Sr2Gd(CO3)2F3 [#60] | ML-r²SCAN and HSE06 | high-frequency dielectric constant ε∞: 2.60
ZnGa2Te4 [Pc] | ML-r²SCAN and r²SCAN+rVV10 | high-frequency dielectric constant ε∞: 8.8
SrMg2Ti2O7 [I4/mmm] | ML-r2SCAN | high-frequency dielectric constant ε∞: 4.93
FrGa(SeO4)2 [C2/m] | ML-r2SCAN | electronic dielectric permittivity εel (r2SCAN meta-GGA): 2.78